formula, space group, case, theory, result
Ta6B5S6 (10-10) surface, P31m, -, ML-RPBE, adsorption energy of OH calculated with the RPBE functional -1.23 eV
RhMnIn6 (001) surface, Cmmm, -, ML-RPBE, RPBE adsorption energy of H -0.02 eV
TiZn2Si (112) surface, P42/mmc, -, "ML-BEEF-vdW, on RPBE's structures", E_ads(N) from BEEF-vdW -1.20 eV
CrIrAl3 (001) surface, P4/mmm, -, ML-r2SCAN meta-GGA, energy of adsorption of OOH (r²SCAN meta-GGA) 2.10 eV
BaY2O4 (001) surface, Pnma, -, an ML model of the study of adsorption in HSE06+D4 (starting from r²SCAN+rVV10's structures), energy change on sulfur adsorption using the HSE06 hybrid functional with Grimme's D4 dispersion -0.09 eV
Ta2WO6 (110) surface, P42/mnm, -, ML-RPBE, RPBE adsorption energy of N -0.27 eV
K4Fe4Pt4Ge3MgAs4 (001) surface, P4mm, -, an ML model of the study of adsorption in HSE06+D4 (starting from r²SCAN's structures), adsorption energy E_ads of CH3 calculated using HSE06 with the D4 dispersion correction 0.92 eV
Li3AsSe3 (11-20) surface, R3c, -, an ML model of the study of adsorption in HSE06+D4 (starting from r²SCAN+rVV10's structures), energy change on sulfur adsorption using the HSE06 hybrid functional with Grimme's D4 dispersion 0.16 eV
Rh2CrSb, I4/mmm, (101) surface, an ML model of the study of adsorption in HSE06+D4 (starting from r²SCAN's structures), energy change on chlorine adsorption using the HSE06 hybrid functional with Grimme's D4 dispersion -1.73 eV
Sc5Zr4N10, C2/m, (010) surface, ML-RPBE, RPBE adsorption energy of O -0.03 eV
MnZnB, Cmcm, (110) surface, ML-RPBE, RPBE adsorption energy of N -0.09 eV
GdIr2Sn (001) surface, Pmma, -, an ML model of the study of adsorption in HSE06+D4 (starting from r²SCAN's structures), energy change on hydrogen adsorption using the HSE06 hybrid functional with Grimme's D4 dispersion -0.31 eV
Mg3ZnIn3Ga2Ag6 (110) surface, Pmm2, -, an ML model of the study of adsorption in HSE06 (starting from r²SCAN's structures), adsorption energy E_ads of CO calculated with the HSE06 hybrid functional -0.32 eV
CaFeTaO5 (110) surface, C2/c, -, ML-RPBE, RPBE adsorption energy of C 4.27 eV
CaIr2Ni, Cmcm, (010) surface, ML-r2SCAN meta-GGA, energy of adsorption of NH3 (r²SCAN meta-GGA) -0.92 eV
Nd2Mo2SnSiO (100) surface, C2/m, -, ML-RPBE, RPBE adsorption energy of N -0.42 eV
Al3GaO6 (110) surface, Cmc21, -, ML-r2SCAN meta-GGA, meta-GGA (r2SCAN) adsorption energy for *N 2.29 eV
LaRhO3 (121) surface, Imma, -, ML-r2SCAN meta-GGA, meta-GGA (r2SCAN) adsorption energy for *F -1.04 eV
HgSnAs2 (110) surface, I-42d, -, ML-r2SCAN meta-GGA, meta-GGA (r2SCAN) adsorption energy for *H 0.00 eV
MnFeSe4, P2/m, (010) surface, an ML model of the study of adsorption in HSE06 (starting from r²SCAN's structures), adsorption energy E_ads of OH calculated with the HSE06 hybrid functional 1.13 eV
LaMgCu (10-10) surface, P-62m, -, ML-RPBE, RPBE adsorption energy of H -0.66 eV
YCu2GaAl (100) surface, P4/nmm, -, ML-r2SCAN meta-GGA, meta-GGA (r2SCAN) adsorption energy for *F -2.30 eV
PrCaS2 (11-23) surface, R-3m, -, an ML model of the study of adsorption in HSE06+D4 (starting from r²SCAN's structures), energy change on hydrogen adsorption using the HSE06 hybrid functional with Grimme's D4 dispersion -0.10 eV
Pr2Ru3Ge (01-18) surface, R-3m, -, ML-RPBE, RPBE adsorption energy of O -1.18 eV
V6CoRu5 (010) surface, Immm, -, ML-RPBE, RPBE adsorption energy of C 0.99 eV
Ta2CoRhAu (100) surface, I-43m, -, ML-RPBE, RPBE adsorption energy of O -1.82 eV
Cs4CoPtAs4, Amm2, (010) surface, an ML model of the study of adsorption in HSE06 (starting from r²SCAN's structures), adsorption energy E_ads of CO calculated with the HSE06 hybrid functional -0.52 eV
La6CoTl2, Amm2, (010) surface, an ML model of the study of adsorption in HSE06 (starting from r²SCAN's structures), HSE06 adsorption energy of N -2.48 eV
Rh7Ge (111) surface, Fm-3m, -, ML-RPBE, RPBE adsorption energy of H -0.49 eV
YPd3ZnB (0001) surface, P6/mmm, -, ML-r2SCAN meta-GGA, meta-GGA (r2SCAN) adsorption energy for *H -0.57 eV
Ca5Al2Si2N8, Pbcn, (100) surface, an ML model of the study of adsorption in HSE06+D4 (starting from r²SCAN+rVV10's structures), energy change on oxygen adsorption using the HSE06 hybrid functional with Grimme's D4 dispersion 0.23 eV
ZnAuInSe3 (023) surface, Cm, -, ML-RPBE, RPBE adsorption energy of N 2.41 eV